# Neural-network predictions for possibly hypothetical materials

Sc₆RhIn₅ intermetallic [Cmmm, #65] by ML-r²SCAN => plasma frequency 2.56 eV
InPdCuAl [I-4m2] by ML-r²SCAN => plasma frequency 7.31 eV
SrIn₃Sn₃Ge₃Pd₃ [Pm, #6] by ML-r²SCAN => plasma frequency 3.97 eV
Er₃In₅Ni₃Pt intermetallic [Pmm2, #25] by ML-r²SCAN => plasma frequency 3.75 eV
TiRhIn intermetallic [P6₃/mmc, #194] by ML-r²SCAN => plasma frequency 3.31 eV
erbium silicide ErSi₅ [P6/mmm, #191] by ML-r²SCAN => plasma frequency 6.66 eV
MnIn4Ir5Pt10 [P-62m] by ML-r²SCAN => plasma frequency 3.20 eV
nickel molybdenum selenide Ni₃Mo₃Se₁₀ [P2₁/m, #11] by ML-r²SCAN+rVV10 => plasma frequency 1.15 eV
thulium iron telluride Tm₆FeTe₂ [P6̄2m, #189] by ML-r²SCAN+rVV10 => plasma frequency 1.91 eV
HfCo₂Be intermetallic [Fm3̄m, #225] by ML-r²SCAN => plasma frequency 3.35 eV
Zr₃Ni₂ intermetallic [P4mm, #99] by ML-r²SCAN => plasma frequency 3.41 eV
cesium molybdenum sulfide CsMo₃S₃ [P6₃/m, #176] by ML-r²SCAN => plasma frequency 1.86 eV
calcium ruthenium gallium germanide Ca₂Ru₃GaGe₄ [P4̄m2, #115] by ML-r²SCAN => plasma frequency 3.50 eV
yttrium nickel germanide Y₂NiGe [P2₁/m, #11] by ML-r²SCAN => plasma frequency 1.85 eV
Ti₄InC₂S [P6̄m2, #187] by ML-r²SCAN => plasma frequency 2.99 eV
ScRu₂Au₁₀ intermetallic [Fmmm, #69] by ML-r²SCAN => plasma frequency 3.85 eV
Ca₈PdSn₂ intermetallic [C2/m, #12] by ML-r²SCAN => plasma frequency 1.68 eV
LuMg₂Ir intermetallic [P3m1, #156] by ML-r²SCAN => plasma energy in r2SCAN 4.22 eV
niobium cobalt tin boride Nb₂Co₅SnB₂ [P4/mbm, #127] by ML-r²SCAN => plasma frequency 2.59 eV
Hf₂TiGa₃ intermetallic [P4/mmm, #123] by ML-r²SCAN => plasma frequency 4.69 eV
Tl3MnV2S6 [C2/m] by ML-r²SCAN+rVV10 => plasma frequency 1.55 eV
Ca6SiN2 [C2/m] by ML-r²SCAN+rVV10 => plasma frequency 1.75 eV
Fe₃In intermetallic [Pm3̄m, #221] by ML-r²SCAN => plasma frequency 4.90 eV
ordered SrNi₂Sb₀.₅As₁.₅ [Fmm2, #42] by ML-r²SCAN => plasma frequency 3.53 eV
Mg₃Zr₅ intermetallic [Pmm2, #25] by ML-r²SCAN => plasma frequency 2.37 eV
Ti₂Bi intermetallic [P6₃/mmc, #194] by ML-r²SCAN => plasma frequency 2.00 eV
hafnium iron copper silicide Hf₃FeCuSi₃ [P4̄m2, #115] by ML-r²SCAN => plasma frequency 2.47 eV
Ba3Cu3Au [C222] by ML-r²SCAN => plasma frequency 2.38 eV
thulium aluminum silicide Tm₂AlSi₂ [Immm, #71] by ML-r²SCAN => plasma frequency 4.33 eV
magnesium aluminum sulfide Mg₆AlS₈ [Fm3̄m, #225] by ML-r²SCAN => plasma energy in r2SCAN 1.79 eV
CuMnIrO6 [P-31c] by ML-r²SCAN => plasma frequency 1.23 eV
chromium rhodium antimonide Cr₅Rh₆Sb [Immm, #71] by ML-r²SCAN => plasma frequency 2.63 eV